# Output of a DFT surrogate (not calculations)

Compound & Space group & System & Functional & Remark & Result \\
\hline
tetragonal LaYAuAg & P4mm & - & ML-r²SCAN & - & estimated VBM–CBM gap 0.00 eV \\
a-Al$_{25.2}$Y$_{14.8}$O$_{60}$ & - & - & ML-r²SCAN & a learned potential made the glass & low-frequency dielectric constant 12.2 \\
a-Ta$_{17.6}$Ti$_{7.6}$Zr$_{5.2}$O$_{69.6}$ & - & - & ML-r2SCAN+rVV10 & a learned potential made the glass & formation energy -3.19 eV per atom \\
P6$_3$/mmc Zr(0001) grown on Fm$\bar{3}$m CaF$_2$(111) & - & - & ML-r2SCAN+rVV10 & this method failed a lab check & W$_{sep}$ 0.76 J m⁻² \\
orthorhombic OsNb$_{15}$N$_{16}$ & Fmm2 & neutral point defect Va$_{\mathrm{N}}$, N-rich limit & ML-r²SCAN & - & ΔE$_f$ 1.07 eV \\
hexagonal Nb$_2$Mn$_3$Pt & P6$_3$/mmc & - & ML-r²SCAN & - & estimated VBM–CBM gap 0.00 eV \\
In0.25Al0.75As/In0.8125Al0.1875As on GaAs(110) & - & - & ML-HSE06 + spin-orbit coupling & this method failed a lab check & hole barrier from In$_{0.25}$Al$_{0.75}$As into In$_{0.8125}$Al$_{0.1875}$As -0.51 eV \\
tetragonal ordered GaAs$_{0.5}$P$_{0.5}$ & P$\bar{4}$m2 & point defect As$_{\mathrm{i}}$, under the most favorable growth conditions for the defect & ML-r2SCAN with HSE06 band edges & further charges may be stable & formation energy for E$_F$ in the middle of the band gap 3.76 eV \\
monoclinic NaBaYSi$_2$O$_7$ & P2$_1$/c & point defect Zr$_{\mathrm{Y}}$ & ML-HSE06 & further charges may be stable & (1+/0) charge transition level above the VBM 5.67 eV \\
a-Y$_{16.2}$La$_{15.4}$Si$_{6.9}$O$_{61.4}$ & - & - & ML-HSE06 & a learned potential made the glass & estimated E$_g$ (with band tails) 5.15 eV \\
Ba3Dy4O9 & R32 & - & ML-r²SCAN & - & high-frequency dielectric constant ε$_∞$ 3.97 \\
(010)-oriented orthorhombic Sc$_2$Ir$_3$Si surface & P2$_1$2$_1$2 & - & ML-RPBE & - & CO adsorption energy using the revised PBE functional of Hammer, Hansen and Nørskov -2.03 eV \\
LaHf2IrO4 & Fd-3m & (110) surface & ML-RPBE & - & DFT-RPBE adsorption energy E$_{ads}$ of Cl -2.26 eV \\
Au$_3$Zn contact to Cd$_2$SeTe(110) & - & - & ML-r²SCAN & - & specific interface energy γ$_i$ 0.52 J m⁻² \\
a-Al$_{28.9}$Si$_{13}$O$_{35.4}$N$_{22.6}$ & - & - & an ML model of a learned potential & - & mass per unit volume 2.91 g cm⁻³ \\
AgAl & Pm-3m & (321) surface & ML-r²SCAN & - & r²SCAN adsorption energy of H$_2$O -0.57 eV \\
rhombohedral Sr$_3$Hf$_3$Pd$_{26}$Au$_4$ & R$\bar{3}$m & - & ML-r²SCAN & - & Drude plasma frequency 2.79 eV \\
($\bar{1}$11)-oriented triclinic Fe$_4$Al$_3$Si surface & P$\bar{1}$ & - & ML-r2SCAN+rVV10 & - & surface energy σ 1.94 J m⁻² \\
TcAl31Sb8P24 & R3m & - & ML-r2SCAN+rVV10 & - & G 44.7 GPa \\
a-Ta$_{0.8}$Be$_{0.2}$O$_{2.2}$/Si & - & - & ML-r2SCAN with hybrid band edges & a learned potential made the glass; this method failed a lab check & conduction-edge offset (Ta$_{0.8}$Be$_{0.2}$O$_{2.2}$ minus Si) 0.67 eV \\
cubic TiHg$_3$ & Pm$\bar{3}$m & - & ML-r²SCAN & - & Drude plasma frequency 4.06 eV \\
(001)-oriented tetragonal CaAg$_2$S$_2$ surface & I4$_1$/amd & - & an ML model of the study of adsorption in HSE06 (starting from r2SCAN's structures) & - & CO adsorption energy (HSE06) -0.36 eV \\
R$\bar{3}$ CaSnO$_3$(0001) grown on Pm$\bar{3}$m Sr$_3$SnO(111) & - & - & ML-r2SCAN+rVV10 & this method failed a lab check & W$_{sep}$ 1.51 J m⁻² \\
R-3m PdCoO2(01-12) on Cmcm InPO4(001) & - & - & ML-r2SCAN+rVV10 with HSE06 band edges & this method failed a lab check & n-type Schottky barrier 2.56 eV \\